According to ML-r²SCAN+rVV10 with HSE06 band edges, Ge-site Rh (RhGe) in Ge1 Sn1 Te2 [R3m] (at the defect's most favorable μ limit) (remark: further charges may be stable) has a formation energy with the Fermi level at midgap of 0.80 eV.

According to an ML model of the study of a defect (r²SCAN, against HSE06's band edges), Ba-site K (KBa) in As2 Ba1 Cd2 [P-3m1] (remark: further charges may be stable) has a ΔH$_{f}$ of the defect at E$_{F}$ = E$_{VBM}$ + E$_{g}$/2 in its most favorable growth limit of -0.12 eV.

According to ML-r²SCAN with HSE06 band edges, a N antisite on the Ga site (NGa) in Ca3 Ga2 N4 [C2/c] (at the defect's most favorable μ limit) (remark: further charges may be stable) has a formation energy with the Fermi level at midgap of 4.92 eV.

At the ML-r²SCAN with HSE06 band edges level, La-site Mg (MgLa) in lanthanum oxide fluoride [R-3m] (at the defect's most favorable μ limit) (remark: further charges may be stable) shows a formation energy with the Fermi level at midgap of 1.13 eV.